Properties predicted by machine learning (not first-principles results).

With ML-r2SCAN+rVV10, we obtain for single-layer SnS on an Al(110) electrode a unrelaxed work of separation of 0.94 J/m².
Calculations on Sc5SnSe5 (C2/m) with ML-r²SCAN yield a phonon-limited resistivity at 300 K of 33.0 μΩ cm.
Calculations on the junction between KTaO3 and AgNbO3, pseudomorphic on K0.5Ag0.5NbO3(001) with an ML model of a dielectric-dependent hybrid with spin–orbit coupling (remark: this method failed a lab check) yield an electron barrier from the first layer into the second of -0.62 eV.
With ML-r²SCAN, we obtain for the (110) surface of MnIrAl2 (Fm-3m) a work function of 4.69 eV.